Rough figures, taken from calculations and perturbed at random.

Based on approximate HSE, the pairing energy for neutral pair from neutral constituents (positive means attraction) for a copper–hydrogen defect pair (Cu_{Zn}–H_{i}) in zinc oxide is estimated at about 1.01 eV.
What does approximate HSE06 + spin-orbit coupling give for the conduction band lineup (Cd0.5Mg0.5Te measured from Hg0.0625Cd0.9375Te) of the junction between HgxCd1−xTe (x = 0.0625) and CdxMg1−xTe (x = 0.5), coherently strained to (001)-oriented CdTe? about 0.37 eV.
Modelling S for Si in plane 1 (site 2, with 1 Ti and 4 Si as neighbours) at a contact of amorphous Ti0.33Si0.67 on Si, sample 3 with approximate HSE06 + spin-orbit coupling, one finds that the ΦBn shift is about -0.23 eV.
Property: upper bound on the 3D migration barrier; system: Fe_{i} diffusion in bulk 2H-tungsten diselenide (No. 194, charge state 0, unpaired electrons: 2); approximate r²SCAN value: about 1.92 eV.
In approximate r²SCAN, the (1−/2−) level relative to the valence band maximum associated with Be on Ga's site next to interstitial F in wurtzite GaN (P63mc) (remark: Be_Ga–F_i can rearrange into a lower defect) is about 1.5 eV.
Within approximate r²SCAN, the E_seg (relative to bulk In0.5Ga0.5As) for a substitutional Te impurity (As or P site) at the In0.5Ga0.5As/InP(001) interface (1.43×10¹⁴ per cm²) comes to about 0.06 eV.
